Estimates, from a fitted model

Columns: ML-estimated melting point [K]; ML-estimated ΔH_f [eV atom⁻¹]; ML-estimated thermal conductivity [W/(m K)]
Ni0.17Pd0.83: 1600, -0.02, 75
Cu2Hg: 910, 0.01, 101
Cl5Mg2Rb: 820, -2.2, 1.29
Ti6Ga3Ni3Sn: 1500, -0.50, 4.28
Sr3SnSO7: 1700, -2.6, 1.26
cubic Br4Pd (Pa-3, #205): 430, -0.28, 1.49
Ca4O9Ta2: 2400, -3.4, 3.70
Tb6Cr23: 1700, 0.08, 7.3
Ag0.35Bi0.55I1.5Br0.5: 640, -0.46, 0.240
AgCo: 1300, 0.25, 49.9
Ag8O6Pb: 1000, -0.33, 0.95
HgRb2Se4Sn: 960, -0.8, 0.54
Nb6As11 (Pccn): 1800, -0.60, 9.1
Ba2Li2CuSn2: 1100, -0.53, 1.18
Cu2GeSe4Sn: 860, -0.32, 1.56
Cr2Li2Se3Te: 1200, -0.9, 1.36
CuSr2Tl2Zr2: 1100, -0.27, 8.1
Mg9Nd26Ru8: 980, -0.24, 0.84
BaSn4 (I4/mmm): 900, -0.45, 10.3
orthorhombic F (elemental fluorine) (Cmce, #64): 76, -0.22, 2.34
monoclinic O3SbSc (C2, #5): 1500, -2.7, 3.88
Br6Cs3Sm: 1100, -2.2, 0.479
Ge2Ni3SO: 1100, -0.57, 15.0
Ba2Cl2O4Zn3: 1400, -2.3, 1.65